Learned estimates of DFT results for known or invented materials

- tugarinovite-structured WO2(111)–Ir(001) interface: ML-r2SCAN+rVV10 (remark: this method failed a lab check) work of separation 2.69 J/m²